Task: estimate the ML-DFT (r2SCAN) result for MoBe3B4 (Pm, No. 6).
Answer: volume per atom 7.81 Å³/atom

Q: What does ML-DFT (r2SCAN) give for Ba2Hf4SnPdO13 (P2/m)?
A: The volume per atom is 13.8 Å³/atom.